Machine-learning estimates, not calculations

{"formula": "Pmn21 Ag3PS4(100) on Fm-3m Li3Sb(110)", "xc": "estimated r²SCAN+rVV10", "work of separation [J/m²]": 1.2}
{"formula": "I-42m copper zinc germanium sulfide (001) covered by P6_3mc gallium nitride (10-10)", "xc": "estimated r²SCAN+rVV10", "work of separation [J/m²]": 0.9}
{"formula": "I41/amd Mo2N(001) on I4/mcm RbN3(001)", "xc": "estimated r²SCAN+rVV10", "remark": "this method failed a lab check: work of separation", "work of separation [J/m²]": 1.3}
{"formula": "F-43m gallium antimonide (100) covered by P6/mmm titanium diboride (10-11)", "xc": "estimated r²SCAN+rVV10", "remark": "this method failed a lab check: work of separation", "work of separation [J/m²]": 1.9}
{"formula": "I-42d copper gallium sulfide (101) covered by Pm-3m cobalt aluminide (110)", "xc": "estimated r²SCAN+rVV10", "remark": "this method failed a lab check: work of separation", "work of separation [J/m²]": 1.6}
{"formula": "Cmcm FeAl6(001) on Fm-3m Pd(100)", "xc": "estimated r²SCAN+rVV10", "work of separation [J/m²]": 5}
{"formula": "Pm-3m LaZn(110) on P4/mmm PdHg(101)", "xc": "estimated r²SCAN+rVV10", "work of separation [J/m²]": 2.2}
{"formula": "Pm-3m TaIr3(100) covered by I4/mmm titanium hydride (101)", "xc": "estimated r²SCAN+rVV10", "work of separation [J/m²]": 4.4}
{"formula": "I4/mcm dihafnium silicide (101) covered by P6_3/mmc Mo2GaC(0001)", "xc": "estimated r²SCAN+rVV10", "work of separation [J/m²]": 4.6}
{"formula": "P4/nmm praseodymium oxychloride (001) covered by Pm-3m scandium fluoride (110)", "xc": "estimated r²SCAN+rVV10", "work of separation [J/m²]": 0.7}
{"formula": "Pnnm iron diphosphide (101) covered by Fm-3m titanium nitride (100)", "xc": "estimated r²SCAN+rVV10", "remark": "this method failed a lab check: work of separation", "work of separation [J/m²]": 1.7}
{"formula": "P63/mmc Ti(10-11) on Pnma FeB(210)", "xc": "estimated r²SCAN+rVV10", "work of separation [J/m²]": 4.4}
{"formula": "I4/mmm strontium orthotitanate (001) covered by Pm-3m HoTl(110)", "xc": "estimated r²SCAN+rVV10", "remark": "this method failed a lab check: work of separation", "work of separation [J/m²]": 1.3}
{"formula": "Cmcm SrSn(010) on F-43m AlSb(111)B", "xc": "estimated r²SCAN+rVV10", "remark": "this method failed a lab check: work of separation", "work of separation [J/m²]": 1}
{"formula": "Pnma Ir3Si4(100) covered by I4/mmm TiGa3(101)", "xc": "estimated r²SCAN+rVV10", "work of separation [J/m²]": 2.9}
{"formula": "P6/mmm magnesium diboride (10-10) covered by Fd-3m LiZn(100)", "xc": "estimated r²SCAN+rVV10", "work of separation [J/m²]": 2.8}
{"formula": "Pnma copper antimony disulfide (001) covered by Fm-3m potassium chloride (100)", "xc": "estimated r²SCAN+rVV10", "work of separation [J/m²]": 0.2}
{"formula": "Pbcn dimolybdenum carbide (010) covered by Pm-3m TiRe(100)", "xc": "estimated r²SCAN+rVV10", "work of separation [J/m²]": 5.6}
{"formula": "Fm-3m cadmium fluoride (110) covered by Fm-3m Co2FeGa(100)", "xc": "estimated r²SCAN+rVV10", "remark": "this method failed a lab check: work of separation", "work of separation [J/m²]": 1.8}
{"formula": "F-43m cadmium telluride (110) covered by P3_221 CaIr2P2(10-10)", "xc": "estimated r²SCAN+rVV10", "work of separation [J/m²]": 1}
{"formula": "C2/m TaAs2(10-1) on I4/mcm Hf2Ge(101)", "xc": "estimated r²SCAN+rVV10", "work of separation [J/m²]": 2.4}
{"formula": "Fd-3m MgCu2(110) on Pm-3m Ni3Si(110)", "xc": "estimated r²SCAN+rVV10", "work of separation [J/m²]": 4.3}
{"formula": "Pm-3m YB6(110) on Pa-3 PdAs2(100)", "xc": "estimated r²SCAN+rVV10", "work of separation [J/m²]": 1.9}
{"formula": "I-42m Zr3GeO8(001) covered by P2/c indium niobate (010)", "xc": "estimated r²SCAN+rVV10", "work of separation [J/m²]": 2.5}
{"formula": "P4/mmm PdHg(110) covered by Pmmn Cu3Sn(100)", "xc": "estimated r²SCAN+rVV10", "work of separation [J/m²]": 1.9}
{"formula": "P4_2/mnm molybdenum dioxide (100) covered by P6/mmm aluminum diboride (0001)", "xc": "estimated r²SCAN+rVV10", "work of separation [J/m²]": 3.2}
{"formula": "R-3c titanium(III) oxide (0001) covered by Fm-3m cobalt(111)", "xc": "estimated r²SCAN+rVV10", "work of separation [J/m²]": 2.5}
{"formula": "Pm-3m SrHg(110) covered by I4/mcm pentatantalum trisilicide (110)", "xc": "estimated r²SCAN+rVV10", "work of separation [J/m²]": 2.1}
{"formula": "ruthenium aluminide (110) deposited on TaN-terminated ε-Fe2N-structured ditantalum nitride (11−21)", "xc": "estimated r²SCAN+rVV10", "remark": "this method has passed no lab check, and failed one on pairs that react", "work of separation [J/m²]": 4.4}
{"formula": "P6/mmm scandium diboride (10-11) covered by Fm-3m vanadium nitride (100)", "xc": "estimated r²SCAN+rVV10", "work of separation [J/m²]": 2.5}
{"formula": "C2/m Pt3Si(11-1) on Pm-3m PrCd(111)", "xc": "estimated r²SCAN+rVV10", "work of separation [J/m²]": 3.7}
{"formula": "P4_2/mnm magnesium bismuthate (110) covered by Fm-3m platinum(110)", "xc": "estimated r²SCAN+rVV10", "remark": "this method failed a lab check: work of separation", "work of separation [J/m²]": 2.5}